Estimates, from a fitted model

# ML-estimated Debye temperature Θ_D [kelvins]; ML-estimated Young's modulus [GPa]; ML-estimated melting point [K]
Cr2Ni3Ge6: 347 165 1100
ScAl2Ni5 (I4/mmm): 447 197 1500
HfInRh2: 304 197 2100
YbAgRu4: 274 171 1700
Ba0.94Sr0.06Al3: 323 78 1300
Ba3Lu2MgSb2O12: 446 205 2200
ZrTi2Na4Sb4: 219 52 1300
Er2PbC (P63/mmc): 229 108 1900